Approximate values from a learned model for known or invented materials

[ML-HSE06] cubic AlFrO2 (space group Fd-3m): predicted band gap = 5.4 eV
[ML-r2SCAN] monoclinic CoBeMg2F8 (space group P2/m): r2SCAN high-frequency relative permittivity = 2.1
[ML-r2SCAN] Mg2RhIrO6 (space group R3): predicted band gap = 0.0 eV
[ML-HSE06] SrMgOTe (space group P3m1): E_form = -2.0 eV/atom
[ML-r2SCAN+rVV10] a-SnAs (atomic ratio Sn:As = 85:15) (remark: a learned potential made the glass): Young's modulus = 44 GPa
[ML-r2SCAN+rVV10 with HSE06 band edges] Ta2O5(110)–K(110) interface: barrier height ΦBn = 0.6 eV
[ML-r2SCANh] monoclinic Hf7CrZn16O32 (space group C2/m): E_form = -2.4 eV/atom
[ML-r2SCAN] ZnHgAsP5 (space group P41212): conduction-band effective mass = 0.6 m0